Approximate values: calculated results with some random noise added.

Entry for Tl in place of Ge or Si at the interface of Si0.75Ge0.25 on Si(001) (1.69×10¹⁴ per cm²) (remark: the alloy is an ordered stand-in): approximate hybrid DFT (HSE06) segregation energy (from the interior of Si0.75Ge0.25) = 0.00 eV.
Approximate hybrid DFT (HSE06) predicts the binding energy (positive if they attract) (between neutral defects) for a vacancy of B next to a vacancy of N in h-BN (P63/mmc) (remark: v_B can rearrange into a lower defect) to be 6.76 eV.
In the approximate hybrid DFT (HSE06) description of a S–Ge defect pair (S_Si–Ge_Si) in c-silicon, the binding energy (positive if they attract) (between neutral defects) is about 0.3 eV.
Result for the GaN(10-10)–VSb2 interface (remark: this method failed its lab check), approximate r2SCAN with HSE06 band edges level, hole barrier: 2.3 eV.
